Crystal  Symmetry  Case  Method  Work function [eV]
SnTiSi  Pnma, No. 62  (102) surface plane  ML-r2SCAN meta-GGA  4.34